Estimates, from a fitted model

For each compound: ML-estimated linear thermal expansion coefficient [10⁻⁶/K]; ML-estimated atomic volume [Å³]; ML-estimated bulk modulus K [GPa]; ML-estimated modulus of rigidity [GPa]; ML-estimated formation energy [eV/atom]
Dy2Hf1.4Sc0.6O7: 8.2 12.94 170 90 -3.9
Al0.4Sc0.6N: 7.7 10.47 200 140 -1.9
BaIn2ZrSe6: 12.1 27.9 35 18 -1.3
TiIr7: 6.9 14.17 330 210 -0.37
Ho3Er2Co2Ge4: 11.3 20.3 90 57 -0.8
CdH2: 25.0 12.43 28 14 0.17
RbBaF3 (Pm-3m): 22.5 22.0 38 18 -3.6
SmInTe3: 13.7 32.9 36 17 -1.0
SrAlCo3O7: 8.6 11.49 120 52 -2.1
Li3In3P4: 13.7 20.9 52 31 -0.55
Eu3TlI6Cl: 26.1 39.1 20 9 -1.8
MnWS4: 11.8 20.4 40 23 -0.74
TiBaAs2: 13.2 25.5 56 31 -1.1
Be2TaN3: 6.4 8.99 210 130 -1.2
ZnPt3O6: 7.4 11.18 230 65 -0.8
Rb12P4Se13 (I-43m, no. 217): 33.1 34.6 15 6.9 -1.1
Li2GaC0.16Cl0.84: 26.7 16.85 34 21 -0.9
Zr3Sb: 9.6 22.4 100 48 -0.63
Zn2Re2Cu7: 12.4 12.88 160 68 0.05
BaGeH6O6 (P21/c): 19.4 10.46 36 19 -1.6
Nb2IrC: 6.3 13.73 270 130 -0.60
Li2HgO2: 19.6 12.66 53 24 -1.5
Sm0.94Pr0.06: 12.5 33.3 36 19 -0.05
RbSm2Bi3S3Se5: 15.7 28.2 40 22 -1.1